Estimates for ideal, clean interfaces

crystal; functional; remark; ideal work of separation (W_sep) [J m⁻²]
Ti₅Al₂C₃ (0001) [R-3m] covered by Nb₂GaC (0001) [P6₃/mmc]; surrogate r²SCAN+rVV10; -; 5.2
Cu₁₅Si₄ (100) [I-43d] covered by Mo₃Al₂C (100) [P4₁32]; surrogate r²SCAN+rVV10; -; 3.7
Ca₄Sb₂O (001) [I4/mmm] covered by Pd₂Si (0001) [P-62m]; surrogate r²SCAN+rVV10; this method failed a lab check: work of separation; 1.4
YZn (100) [Pm-3m] covered by MnAs (10-10) [P6₃/mmc]; surrogate r²SCAN+rVV10; -; 2.5